Estimated by a model fitted to DFT

Pna2_1 CdP2 (100) with a Cmcm YGe (001) overlayer by estimated r²SCAN+rVV10 (remark: this method failed a lab check: work of separation) => interface separation energy 1.3 J m⁻²
Fm-3m Ni(100) on P63/mmc BaAgP(10-10) by estimated r²SCAN+rVV10 (remark: this method failed a lab check: work of separation) => interface separation energy 2.2 J m⁻²
Fm-3m ZrB12 (100) with a Pm-3n Nb3Au (100) overlayer by estimated r²SCAN+rVV10 => interface separation energy 5.4 J m⁻²
I4/mmm Ca4As2O (001) with a P2_13 CoSi (100) overlayer by estimated r²SCAN+rVV10 (remark: this method failed a lab check: work of separation) => interface separation energy 1.9 J m⁻²